formula; functional; remark; hole barrier from the first layer into the second [eV]
PbSnO3/LaLuO3 on Ba0.5Sr0.5ZrO3(001); an ML model of a dielectric-dependent hybrid + spin-orbit coupling; this method failed a lab check; 0.17
PbSnO3–NaNbO3 heterointerface on a (001) K0.5Na0.5TaO3 substrate; an ML model of a dielectric-dependent hybrid + spin-orbit coupling; this method failed a lab check; 0.52